A fitted model's guesses (not calculations).

ML-HSE06 gives the (100) surface of LaYCoAlO6 (P-1) (from the bulk band edges) an E_vac − E_VBM of 7.19 eV. ML-r²SCAN predicts that the (11-20) face of ZnS (P63mc) (from the bulk band edges) has an E_vac − E_VBM of 6.32 eV. ML-HSE06 gives the (100) face of GaLaSnO6 (P42nm) (from the bulk band edges) an E_vac − E_VBM of 7.56 eV. ML-HSE06 gives the (001) surface of Cs2SnIBrCl2 (I4mm) (from the bulk band edges) an E_vac − E_VBM of 4.50 eV. ML-r²SCAN predicts that the (110) surface of Ra2MgTeO6 (Fm-3m) (from the bulk band edges) has an E_vac − E_VBM of 6.28 eV. ML-r²SCAN gives the (001) face of SrCu2O4 (I41/a) (from the bulk band edges) an E_vac − E_VBM of 5.40 eV. ML-r2SCAN+U gives the (11-20) surface of PbNiF6 (R-3m) (from the bulk band edges) an E_vac − E_VBM of 9.76 eV. ML-HSE06 gives the (001) face of Ac2Nd4Ge6O21 (C2221) (from the bulk band edges) (remark: 4f levels left out) an E_vac − E_VBM of 6.45 eV. ML-r²SCAN predicts that the (0001) surface of SrCa2N2 (P-3m1) (from the bulk band edges) has an E_vac − E_VBM of 2.14 eV. ML-r2SCAN+rVV10 gives the (110) face of Ca4La3Cd8As3Se12 (I4mm) (from the bulk band edges) an E_vac − E_VBM of 4.49 eV. ML-r2SCAN+rVV10 predicts that the (01-1) face of Ba4P2ClF (P-1) (from the bulk band edges) has an E_vac − E_VBM of 2.79 eV. ML-r2SCAN+rVV10 gives the (120) face of C14H15Cl2N3Zn (P-1) (from the bulk band edges) an E_vac − E_VBM of 6.25 eV.